Values estimated by a neural network for known or invented materials

We ran ML-r2SCAN+rVV10 on amorphous Te₀.₇₉Si₀.₂₁O₂ (remark: a learned potential made the glass) and found that its gravimetric density is 5.03 g/cm3.
When amorphous B₁₆Fe₆₆P₇W₁₁ is calculated with ML-r2SCAN meta-GGA (remark: a learned potential made the glass), the gravimetric density is 9.00 g/cm3.
We ran ML-r2SCAN+rVV10 on amorphous Sn₀.₅₄Al₀.₃₄La₀.₁₂O₁.₇₇ (remark: a learned potential made the glass) and found that its gravimetric density is 5.66 g/cm3.
We ran ML-r2SCAN+rVV10 on amorphous Te₀.₅₈Y₀.₄₂O₁.₇₉ (remark: a learned potential made the glass) and found that its gravimetric density is 5.34 g/cm3.